Estimates for ideal, clean interfaces

- La(111) on top of Ta-terminated Ta2B(001) (CuAl2 type): ML-estimated r2SCAN+rVV10 (remark: this method has passed no lab check, and failed one on pairs that react) ideal work of separation 2.77 J/m2